Values estimated by a neural network for possibly hypothetical materials.

Task: estimate the ML-DFT-r2SCAN result for Rh2Ga2Nb9Ta3 (space group P31m).
Answer: shear modulus 81 GPa

Q: What does ML-RPBE give for a (130)-oriented surface of Fe2MnGe3 (space group Cmmm)?
A: The adsorption energy of H by RPBE is -0.42 eV.

Task: estimate the ML-r2SCAN+rVV10 with HSE06 band edges result for C incorporated on the P sublattice (C_P) in SiP (space group Cmc21) (remark: further charges may be stable).
Answer: transition level above valence band (0/-1) 0.69 eV

Q: What does ML-DFT-PBEsol give for Ti63Sr (space group Fmm2)?
A: The bulk modulus is 114 GPa.

Q: What does ML-DFT-r2SCAN give for a (001)-oriented surface of Tm2BaO4 (space group P21)?
A: The adsorption energy of F by r2SCAN is -0.37 eV.

Task: estimate the ML-DFT-r2SCAN result for Al4Ge3 (space group P2/m).
Answer: shear modulus 38.9 GPa

Q: What does ML-r2SCAN with hybrid band edges give for a film of Al2Hf2O7 on SiGe3 (remark: a learned potential made the glass; this method failed a lab check)?
A: The electron barrier is 2.52 eV.

Q: What does ML-DFT-r2SCAN give for amorphous Al39Y35Sr26 oxynitride with 12% N (remark: a learned potential made the glass)?
A: The static dielectric constant is 13.6.

Q: What does ML-DFT-r2SCAN give for a (221)-oriented surface of Au2Rh3Pt7 (space group Cmc21)?
A: The work function is 5.48 eV.

Task: estimate the ML-DFT-r2SCAN result for Al2Co20MnB6 (space group Cm).
Answer: plasma frequency 2.52 eV

Task: estimate the ML-DFT-r2SCAN result for AuBa6N (space group P-31m).
Answer: plasma energy in r2SCAN 1.58 eV

Task: estimate the ML-DFT-r2SCAN result for melt-quenched amorphous Y-doped SiO2 (22 cation % Y) (remark: a learned potential made the glass).
Answer: predicted gap with tail states 4.79 eV

Task: estimate the ML-r2SCAN+rVV10 with HSE06 band edges result for P63/mmc PtSn(10-10) on F-43m ScAuSn(110) (remark: this method failed a lab check).
Answer: electron barrier 0.31 eV

Task: estimate the ML-r2SCAN with HSE06 band edges result for Mn vacancy in Mg2MnIn3S8 (space group C2/m) (in the growth that favours it most) (remark: further charges may be stable).
Answer: formation energy with Fermi level in mid gap 1.92 eV

Task: estimate the ML-r2SCAN with HSE06 band edges result for Hf2Si on AlGaN2(0001) (remark: this method failed a lab check).
Answer: electron barrier 0.78 eV

Task: estimate the ML-PBEsol+U result for Sn2Ni4V10O33 (space group P21) (remark: without LO-TO splitting).
Answer: top optical phonon 1007 cm⁻¹

Q: What does ML-r2SCAN+rVV10 give for melt-quenched amorphous Al-Zr-Si-O (cation ratio Al:Zr:Si = 51:28:21) (remark: a learned potential made the glass)?
A: The density is 3.69 g/cm³.

Task: estimate the ML-DFT-r2SCAN result for CaSb2O6 (space group P63/mcm) (remark: without LO-TO splitting).
Answer: top optical phonon 694 cm⁻¹

Task: estimate the ML-DFT-r2SCAN result for NaSbTeO6 (space group P-31c).
Answer: static permittivity 7.3

Task: estimate the ML-r2SCAN+U and HSE06 result for TlRbKS2O11 (space group Pm).
Answer: electronic permittivity 2.57

Task: estimate the ML-r2SCAN+rVV10 with HSE06 band edges result for P3121 IrGe4(0001) on P63/mmc K3Sb(10-10), fit 2 (remark: this method failed a lab check).
Answer: electron barrier 0.08 eV

Task: estimate the ML-DFT-r2SCAN result for (Ba,Bi)O_x-inserted amorphous SiO2/HfO2 (inserted cations: 50% Ba, 50% Bi) (remark: a learned potential made the glass; this method failed a lab check; the HfO2 is largely crystalline).
Answer: threshold shift -1.160 V

Q: What does ML-r2SCAN+rVV10 give for InRb2As2SeS4 (space group I4/m)?
A: The bulk modulus is 18.7 GPa.

Q: What does ML-r2SCAN+rVV10 give for the AgMg(110)/LaScO3(010) interface (remark: this method failed a lab check)?
A: The work of separation is 1.56 J/m².

Q: What does ML-r2SCAN+rVV10 give for Mn4CaBa3Se6O4 (space group Pnma)?
A: The mean lattice thermal conductivity with one isotope of each element at 300 K by the Boltzmann equation in r2SCAN is 1.52 W/(m K).

Task: estimate the ML-HSE06 with spin–orbit coupling result for the InAsSb (Sb content 12.5%)/AlAsSb (Sb content 87.5%) heterojunction, (001) orientation, at the in-plane lattice constant of InAs (remark: this method failed a lab check).
Answer: electron barrier from the first layer into the second 1.34 eV

Q: What does ML-r2SCAN+rVV10 give for melt-quenched amorphous Zr23La14.1O54N8.8 (remark: a learned potential made the glass)?
A: The Young's modulus is 109 GPa.

Task: estimate the ML-DFT-r2SCAN result for Ga2SiS5 (space group Cmc21).
Answer: shear modulus 19.8 GPa

Q: What does an ML model of the study of a defect (r2SCAN+rVV10, against HSE06's band edges) give for Zr incorporated on the vanadium sublattice (Zr_V) in V2O5 (space group C2/m) (remark: further charges may be stable)?
A: The defect's formation energy in mid-gap, under the growth that favours it is 2.45 eV.

Q: What does ML-r2SCAN+rVV10 give for a (10-10)-oriented surface of W3CsTe3 (space group P63/m)?
A: The surface energy is 0.27 J/m².

Task: estimate the ML-DFT-r2SCAN result for VNiO4 (space group C2/c).
Answer: predicted band gap 0.43 eV

Task: estimate the ML-r2SCAN+D3 result for melt-quenched amorphous germanium-arsenic-tellurium (12 at.% Ge, 42 at.% As and 46 at.% Te) (remark: a learned potential made the glass).
Answer: predicted gap without tail states 1.07 eV